formula  functional  remark  electron barrier height [eV]
HoNbO₄/4H-SiC interface  ML-r2SCAN with hybrid band edges  a learned potential made the glass; this method failed a lab check; 4f levels left out  -0.23
La₂Be₂O₅/4H-SiC interface  ML-r2SCAN with hybrid band edges  a learned potential made the glass; this method failed a lab check  0.73
amorphous Y0.6B0.4O1.29N0.14 on GaN  ML-r2SCAN with hybrid band edges  a learned potential made the glass; this method failed a lab check  2.23
amorphous Al0.6Ge0.4O1.24N0.31 on GaN  ML-r2SCAN with hybrid band edges  a learned potential made the glass; this method failed a lab check  1.57
Si₀.₈Er₀.₂O₁.₉/4H-SiC interface  ML-r2SCAN with hybrid band edges  a learned potential made the glass; this method failed a lab check; 4f levels left out  2.35
Si₀.₇Zn₀.₃O₁.₇/GaN interface  ML-r2SCAN with hybrid band edges  a learned potential made the glass; this method failed a lab check  2.64
Pr₀.₈Nb₀.₂O₁.₇/Si interface  ML-r2SCAN with hybrid band edges  a learned potential made the glass; this method failed a lab check; 4f levels left out  1.58
Al₀.₉Ta₀.₁O₁.₁₆N₀.₂₉/WS₂ monolayer interface  ML-r2SCAN with hybrid band edges  a learned potential made the glass; this method failed a lab check  1.62
Nb₂O₅/SiGe₃ interface  ML-r2SCAN with hybrid band edges  a learned potential made the glass; this method failed a lab check  0.63
Ti₀.₈Al₀.₂O₁.₉/GaN interface  ML-r2SCAN with hybrid band edges  a learned potential made the glass; this method failed a lab check  0.81
Ti₀.₉Si₀.₁O₂/Ge interface  ML-r2SCAN with hybrid band edges  a learned potential made the glass; this method failed a lab check  1.24
Nb₀.₇Si₀.₃O₂.₃₅/InAlAs₂ interface  ML-r2SCAN with hybrid band edges  a learned potential made the glass; this method failed a lab check  0.49
Si₀.₈Ti₀.₂O₂/Si interface  ML-r2SCAN with hybrid band edges  a learned potential made the glass; this method failed a lab check  1.71
amorphous Ho0.7Ti0.3O1N0.43 on GaN  ML-r2SCAN with hybrid band edges  a learned potential made the glass; this method failed a lab check; 4f levels left out  0.92
Ga₀.₇B₀.₃O₁.₂₉N₀.₁₄/GaN interface  ML-r2SCAN with hybrid band edges  a learned potential made the glass; this method failed a lab check  1.22
Y₀.₈Mg₀.₂O₁.₄/InAs interface  ML-r2SCAN with hybrid band edges  a learned potential made the glass; this method failed a lab check  3.15
Mg₀.₇Ta₀.₃S₁.₄₅/GaN interface  ML-r2SCAN with hybrid band edges  a learned potential made the glass; this method failed a lab check  0.99
Nb₀.₆Ta₀.₄O₂.₅/WSe₂ monolayer interface  ML-r2SCAN with hybrid band edges  a learned potential made the glass; this method failed a lab check  -0.32
Hf₀.₅Ti₀.₅O₁.₇₁Nb₀.₁₉/GaN interface  ML-r2SCAN with hybrid band edges  a learned potential made the glass; this method failed a lab check  0.78
amorphous P2Si2O9 on GaN  ML-r2SCAN with hybrid band edges  a learned potential made the glass; this method failed a lab check  4.43
Ta₀.₈Zr₀.₂O₂.₄/MoTe₂ monolayer interface  ML-r2SCAN with hybrid band edges  a learned potential made the glass; this method failed a lab check  0.58
Be₀.₇Hf₀.₃O₁.₃/GaAs interface  ML-r2SCAN with hybrid band edges  a learned potential made the glass; this method failed a lab check  2.71
B₀.₆Nb₀.₄O₁.₉/InGaAs₂ interface  ML-r2SCAN with hybrid band edges  a learned potential made the glass; this method failed a lab check  1.90
Ti₀.₉Sc₀.₁O₁.₉₅/WSe₂ monolayer interface  ML-r2SCAN with hybrid band edges  a learned potential made the glass; this method failed a lab check  -0.28